Neural-network predictions for real and hypothetical materials (not first-principles results)

| crystal | symmetry | system | method | remark | result |
|---|---|---|---|---|---|
| orthorhombic ordered K0.25Rb0.5Li0.25H | Cmcm, orthorhombic | - | ML-DFT (r2SCAN) | - | hole mass 2.91 m_e |
| tetragonal SrCuSF | P4/nmm, tetragonal | O_S center, defect formation energy minimized over growth conditions | ML-r²SCAN with HSE06 band edges | further charges may be stable | formation energy with Fermi level in mid gap 1.86 eV |
| Hf(0001) deposited on anti-CdI2-type Nb2C(01−12) | - | - | ML-r²SCAN+rVV10 | this method failed a lab check | work of separation 4.00 J/m² |
| orthorhombic barium strontium oxide BaSr2O3 | Immm, orthorhombic | As_O center | ML-hybrid DFT (HSE06) | further charges may be stable | transition level above valence band (0/-1) 2.32 eV |
| V3Sb contact on c-BN(001) | - | - | ML-r²SCAN with HSE06 band edges | this method failed a lab check | electron barrier 3.14 eV |
| rhombohedral ordered K0.5Na0.5SnCl3 | R3, rhombohedral | - | ML-r²SCAN+rVV10 | - | formation energy -1.59 eV/atom |
| rhombohedral ordered Al0.6Ga0.4CuGeSe4 | R3c, rhombohedral | - | ML-DFT (r2SCAN) | - | electronic permittivity by r2SCAN 7.97 |
| amorphous Zn50Sn30S20 oxide | - | - | ML-r²SCAN+rVV10 | a learned potential made the glass | formation energy -1.79 eV/atom |
| triclinic Sc3AgSn2Te4S3 | P-1, triclinic | - | ML-GW (G₀W₀@r²SCAN) | - | estimated band gap 1.20 eV |
| Pd4Pt4Sn | Amm2 | - | ML-r²SCAN+rVV10 | - | shear modulus 52 GPa |
| Pb(111) deposited on antifluorite-type Li2O(111) | - | - | ML-r²SCAN+rVV10 | this method failed a lab check | work of separation 0.36 J/m² |
| amorphous Ge15Te73Se12 | - | - | ML-hybrid DFT (HSE06) | a learned potential made the glass | estimated gap without tail states 1.34 eV |